Task: estimate the ML-DFT-r2SCAN result for Sr2TiSiO6 in P2_1, No. 4.
Answer: hole mass 3.00 m_e

Task: estimate the ML-DFT-r2SCAN result for InN2 in P21/c.
Answer: hole mass 0.79 m_e

Q: What does ML-r²SCAN+rVV10 give for C2H4CdN8O2 in P-1, No. 2?
A: The hole mass is 6.3 m_e.

Q: What does ML-DFT-r2SCAN give for RbSnH5 in Ima2, No. 46?
A: The hole mass is 0.88 m_e.